Machine-learning estimates, not calculations

- monoclinic HfO2 in P21/c, interstitial Cr next to interstitial Ni: ML-estimated HSE06 (remark: shallow levels aren't counted) (1-/2-) charge transition level above the VBM 5.32 eV
- α-Al₂O₃ in R3̄c, Li–Li defect pair (Li_Al–Li_Al): ML-predicted HSE06 (remark: shallow levels aren't counted) (2+/1+) charge transition level above the VBM 0.39 eV
- monoclinic ZrO₂, Cl–Li defect pair (Cl_O–Liᵢ): ML-estimated HSE06 (remark: shallow levels aren't counted) (4+/2+) charge transition level above the VBM 0.42 eV
- 4H-SiC, F–Cu defect pair (F_C–Cuᵢ): estimated HSE06 (remark: shallow levels aren't counted) (2+/1+) charge transition level above the VBM 1.84 eV